Estimates for ideal, clean interfaces

We ran ML-estimated r2SCAN+rVV10 on CuBr(110) deposited on GaF₃(10-14) and found that its separation work is 0.5 J m-2.